Machine-learning estimates for real and hypothetical materials.

U3LiNa3S8 in R-3m, No. 166 by ML-DFT (r2SCAN) → me* 5.0 m_e
a-SiO2-TiO2-Nb2O5 (35 mol% TiO2 and 9.3 mol% Nb2O5, balance SiO2) by ML-r²SCAN+rVV10 (remark: a learned potential made the glass) → formation energy per atom -3.02 eV atom⁻¹
V (110)/ML Bi2Se3 contact by ML-r²SCAN+rVV10 → unrelaxed separation energy per unit area 5.54 J/m2
Cu3Zn16Mn in I4/m, No. 87 by ML-DFT (r2SCAN) → E_form -0.01 eV atom⁻¹